Surrogate-model predictions

Formula & System & Theory & Remark & Transition level above valence band (+2/0) [eV] \\
\hline
monoclinic HfO2 & complex of a copper interstitial and an oxygen atom at an interstitial site & ML-HSE06 & shallow levels aren't counted & 1.87 \\